Surrogate-model predictions

We ran ML-estimated HSE06 on the (O<sub>i</sub> + O<sub>i</sub>) complex in diamond cubic elemental silicon and found that its binding energy of the complex (E<sub>F</sub> at the CBM, positive if bound) is 0.64 eV.
When the (Zn<sub>Al</sub> + N<sub>i</sub>) complex in wurtzite aluminium nitride in P6<sub>3</sub>mc is calculated with surrogate HSE06, the binding energy of the complex (neutral pair from neutral constituents, positive if bound) is 2.41 eV.
We ran ML-HSE06 on C on As's site next to interstitial Fe in zinc-blende GaAs in F-43m and found that its binding energy of the complex (C<sub>As</sub><sup>-</sup> + Fe<sub>i</sub><sup>+</sup> -> (C<sub>As</sub>–Fe<sub>i</sub>)<sup>0</sup>, positive if bound) is 0.52 eV.
When interstitial H next to interstitial Mn in monoclinic HfO2 in P21/c is calculated with estimated HSE06, the binding energy of the complex (H<sub>i</sub><sup>+</sup> + Mn<sub>i</sub><sup>2+</sup> -> (H<sub>i</sub>–Mn<sub>i</sub>)<sup>3+</sup>, positive if bound) is -0.28 eV.
We ran estimated HSE06 on the (Fe<sub>Sc</sub> + V<sub>O</sub>) complex in cubic scandium(III) oxide in Ia-3 and found that its binding energy of the complex (Fe<sub>Sc</sub><sup>2-</sup> + V<sub>O</sub><sup>0</sup> -> (Fe<sub>Sc</sub>–V<sub>O</sub>)<sup>2-</sup>, positive if bound) is 0.93 eV.
When the (Ag<sub>Zn</sub> + Mn<sub>Zn</sub>) complex in wurtzite zinc(II) oxide is calculated with surrogate HSE06, the binding energy of the complex (Ag<sub>Zn</sub><sup>+</sup> + Mn<sub>Zn</sub><sup>+</sup> -> (Ag<sub>Zn</sub>–Mn<sub>Zn</sub>)<sup>2+</sup>, positive if bound) is 0.33 eV.
We ran ML-predicted HSE06 on the (Ga<sub>Si</sub> + Mn<sub>i</sub>) complex in 4H-carborundum and found that its binding energy of the complex (Ga<sub>Si</sub><sup>-</sup> + Mn<sub>i</sub><sup>2+</sup> -> (Ga<sub>Si</sub>–Mn<sub>i</sub>)<sup>+</sup>, positive if bound) is 1.41 eV.
When the (Mg<sub>Ga</sub> + Cr<sub>i</sub>) complex in alpha-gallium(III) nitride is calculated with surrogate HSE06, the binding energy of the complex (Mg<sub>Ga</sub><sup>-</sup> + Cr<sub>i</sub><sup>3+</sup> -> (Mg<sub>Ga</sub>–Cr<sub>i</sub>)<sup>2+</sup>, positive if bound) is 1.98 eV.
When the (Mg<sub>In</sub> + O<sub>i</sub>) complex in bixbyite indium sesquioxide is calculated with surrogate HSE06, the binding energy of the complex (Mg<sub>In</sub><sup>-</sup> + O<sub>i</sub><sup>+</sup> -> (Mg<sub>In</sub>–O<sub>i</sub>)<sup>0</sup>, positive if bound) is 1.13 eV.
We ran surrogate HSE06 on the (Ge<sub>Al</sub> + Zr<sub>Al</sub>) complex in θ-aluminium oxide in C2/m and found that its binding energy of the complex (neutral pair from neutral constituents, positive if bound) is 1.73 eV.
We ran estimated HSE06 on the (C<sub>N</sub> + Ga<sub>Si</sub>) complex in beta-trisilicon tetranitride and found that its binding energy of the complex (E<sub>F</sub> at the VBM, positive if bound) is 0.69 eV.
We ran ML-HSE06 on the (Cu<sub>i</sub> + N<sub>i</sub>) complex in h-boron nitride and found that its binding energy of the complex (Cu<sub>i</sub><sup>+</sup> + N<sub>i</sub><sup>0</sup> -> (Cu<sub>i</sub>–N<sub>i</sub>)<sup>+</sup>, positive if bound) is 2.31 eV.